Approximate values: calculated results with some random noise added.

The approximate HSE value of the complex binding energy (neutral pair from neutral constituents, positive means attraction) for the O-Sc pair (O$_{\mathrm{N}}$–Sc$_{\mathrm{Ga}}$) in gallium nitride is about 0.0 eV.
For a system consisting of the C-Si pair (C$_{\mathrm{O}}$–Si$_{\mathrm{Hf}}$) in hafnium oxide (Pca2$_{1}$), the approximate HSE complex binding energy (neutral pair from neutral constituents, positive means attraction) is about 2.1 eV.
Modelling an oxygen divacancy (V$_{\mathrm{O}}$–V$_{\mathrm{O}}$) in HZO (Pc, compositionally ordered alloy) with approximate HSE, one finds that the complex binding energy (neutral pair from neutral constituents, positive means attraction) is about -0.3 eV.
For the complex binding energy (neutral pair from neutral constituents, positive means attraction) for the N-vacancy pair (N$_{\mathrm{O}}$–V$_{\mathrm{O}}$) in sinoite (disilicon dinitride oxide), the approximate HSE value is about -0.03 eV.
The approximate HSE prediction for the complex binding energy (neutral pair from neutral constituents, positive means attraction) of the Cu-H pair (Cu$_{\mathrm{Zn}}$–H$_{\mathrm{i}}$) in zinc oxide is about 1.2 eV.
For the complex binding energy (neutral pair from neutral constituents, positive means attraction) for the Al-Sc pair (Al$_{\mathrm{Hf}}$–Sc$_{\mathrm{Hf}}$) in HZO (Pc, compositionally ordered alloy) (remark: the host may rearrange around Al_Hf–Sc_Hf(0)), the approximate HSE value is about 1.60 eV.
Going by approximate HSE, the complex binding energy (neutral pair from neutral constituents, positive means attraction) for Hf on In's site next to a vacancy of In in bixbyite In2O3 (Ia-3) should be 1.51 eV.
The approximate HSE number for the complex binding energy (neutral pair from neutral constituents, positive means attraction) of the Ca-Cu pair (Ca$_{\mathrm{Al}}$–Cu$_{\mathrm{i}}$) in α-alumina (R$\bar{3}$c) is 7.46 eV.
